Machine-learning estimates, not calculations

wurtzite AlN [P63mc], Mg on Al's site next to Re on Al's site
functional: estimated HSE06
binding energy (Fermi level at the conduction band's bottom): -0.43 eV

hexagonal La2O3, V_O defect with one Zn atom in place of a host La atom as its nearest neighbour
functional: surrogate HSE06
stabilization energy of the pair in Zn_La(-3) + v_O(0) → Zn_La–v_O(-3): 0.67 eV

bixbyite Sc2O3, Mn on Sc's site next to Re on Sc's site
functional: ML-estimated HSE06
binding energy with pair and constituents neutral: 2.03 eV

α-Al2O3, Ge occupying one Al site as a nearest neighbour of Lu on the Al sublattice
functional: ML-estimated HSE06
binding energy of the -1 complex: 0.23 eV

cubic BAs [F-43m], iron atom at an interstitial site next to a hydrogen atom at an interstitial site
functional: estimated HSE06
binding energy with the Fermi level at mid-gap: 1.42 eV

silicon, Ge_Si-Pd_Si pair
functional: ML-predicted HSE06
complex binding energy, Ge_Si(0) + Pd_Si(-1) → Ge_Si–Pd_Si(-1): 0.01 eV

rutile GeO2, nearest-neighbor pair of Ti substituting for Ge and substitutional Se on the O sublattice
functional: ML-estimated HSE06
pair binding energy for a Fermi level at mid-gap: -0.11 eV

β-Si3N4, O on N's site next to interstitial C
functional: estimated HSE06
stabilization energy of the pair in O_N(+1) + C_i(-2) → O_N–C_i(-1): 3.63 eV

zinc-blende CdTe [F-43m], Re_Cd substitutional defect and interstitial O side by side
functional: estimated HSE06
pair binding energy (Re_Cd(+1) + O_i(0) → Re_Cd–O_i(+1)): 0.26 eV

β-Ga2O3, Fe interstitial beside Zr substituting for Ga
functional: ML-estimated HSE06
fixed-charge binding energy for Zr_Ga(+1) + Fe_i(0) → Zr_Ga–Fe_i(+1): 0.11 eV

wurtzite ZnO, one Ga atom in place of a host Zn atom and Zn at an interstitial site side by side
functional: estimated HSE06
binding energy with pair and constituents neutral: -0.55 eV

h-BN [P63/mmc], Ti-on-B substitution and Br occupying one N site on neighbouring sites
functional: ML-HSE06
binding energy of the complex formed via Br_N(+2) + Ti_B(0) → Br_N–Ti_B(+2): 1.11 eV

monoclinic HfO2 [P21/c], complex of aluminum in place of one hafnium atom and a vacant hafnium site
functional: surrogate HSE06
binding energy at E_F = the host's own trapped hole's level: 0.15 eV

zinc-blende InP [F-43m], substitutional Y on the In site as a nearest neighbour of the Mo_In substitutional defect
functional: estimated HSE06
equilibrium binding energy at the valence band's top: -0.05 eV

quartz (SiO2) [P3221], Hf on the Si sublattice in the first coordination shell of one Be atom in place of a host Si atom
functional: ML-estimated HSE06
defect-pair binding energy for Be_Si(-1) + Hf_Si(0) → Be_Si–Hf_Si(-1): 0.58 eV

cuprite Cu2O, Li_Cu-Zn_Cu pair
functional: ML-HSE06
pair binding energy (Li_Cu(0) + Zn_Cu(0) → Li_Cu–Zn_Cu(0)): 0.12 eV

monoclinic ZrO2 [P21/c], nearest-neighbour pair of interstitial Fe and Nb substituting for Zr
functional: estimated HSE06
energy lowering upon pairing, Nb_Zr(+1) + Fe_i(0) → Nb_Zr–Fe_i(+1): 0.28 eV

4H-SiC, single K interstitial as a nearest neighbour of Sc substituting for Si
functional: surrogate HSE06
binding energy (positive if they attract) (Fermi level at the conduction band's bottom): 0.81 eV

bixbyite In2O3, substitutional beryllium on the indium sublattice next to a gallium atom occupying an indium site
functional: estimated HSE06
fixed-charge binding energy (q = 0): 0.12 eV

bulk 2H-WS2, yttrium substituting for tungsten paired with the tungsten vacancy
functional: ML-estimated HSE06
energy released by the reaction Y_W(-1) + v_W(-1) → Y_W–v_W(-2): 1.24 eV

rhombohedral LaAlO3 [R-3c], Mg in place of one La atom beside substitutional As on the O sublattice
functional: ML-HSE06
binding energy with the Fermi level at mid-gap: 0.61 eV

zinc-blende ZnTe, Zr-on-Zn substitution and Te occupying one Zn site on neighbouring sites
functional: surrogate HSE06
binding energy (positive if they attract) (between neutral defects): 0.43 eV

HfZrO4 [Pc], Ba substituting for Hf next to Ta on the Hf site, an ordered alloy
functional: ML-HSE06
fixed-charge binding energy (q = -4): -0.17 eV

wurtzite GaN, complex of cadmium substituting for gallium and a Fe_i interstitial
functional: ML-estimated HSE06
neutral binding energy: 3.01 eV

rutile SnO2, Ta atom occupying a Sn site beside substitutional Cl on the O sublattice
functional: estimated HSE06
binding energy (positive if they attract) (between neutral defects): -0.48 eV

zinc-blende SiGe [F-43m], C_Si-Pd_Si pair, an ordered alloy
functional: ML-predicted HSE06
equilibrium binding energy at mid-gap: 0.21 eV

CuAu-I ordered InGaAs2, single Li atom replacing Ga with the In vacancy as its nearest neighbour, an ordered alloy
functional: ML-predicted HSE06
binding energy in the neutral charge state: 1.12 eV

crystalline InGaZnO4, with Ga and Zn ordered in rows, substitutional B on the In site and one Hf atom in place of a host In atom side by side
functional: ML-estimated HSE06
binding energy (Fermi level at the valence band's top): -0.02 eV

α-BeO, C on Be's site next to F on O's site
functional: estimated HSE06
binding energy (positive if they attract) (Fermi level at mid-gap): 0.61 eV

Si2N2O [Cmc21], nearest-neighbour pair of substitutional Li on the Si site and the O_Si substitutional defect
functional: ML-estimated HSE06
energy gain upon Li_Si(-3) + O_Si(-2) → Li_Si–O_Si(-5): -1.52 eV

α-Ge, C occupying one Ge site as a nearest neighbour of the N_i defect
functional: ML-predicted HSE06
Fermi-level-dependent binding energy at mid-gap: 0.98 eV

cubic GaAs, F substituting for As next to one Te atom in place of a host As atom
functional: ML-predicted HSE06
binding energy at E_F = the conduction band's bottom: 1.11 eV